These calculated values have been blurred a little, so none is exact

Migration of the lithium interstitial in β-Ga2O3 (charge state +1) was studied in approximate DFT-HSE06, where its migration barrier height along [0 1 0] equals 0.49 eV.
Ti migration by the interstitial mechanism in SnO2 in P42/mnm (rutile, charge +4) was studied in approximate DFT-r2SCAN (remark: The lowest form's or the saddle's largest moves, in the smaller cell and then in HSE06, add up to over 0.8 Å, so HSE06's value is less sure), where its migration barrier height along [0 0 1] equals 0.53 eV.
Within approximate DFT-r2SCAN, B migration by the interstitial mechanism in HfO2 in P21/c (monoclinic, charge +3) is found to have a migration barrier height along [0 0 1] of 0.66 eV.
Within approximate DFT-r2SCAN, migration of the carbon interstitial in corundum Al2O3 (charge state -2) is found to have an energy barrier for three-dimensional migration of 2.28 eV.